# Neural-network predictions for materials that may not exist (not calculations)

Zr (space group P6_3/mmc), Zn at infinite dilution by ML-r²SCAN => solution energy E_sol (elemental solute reference) -0.14 eV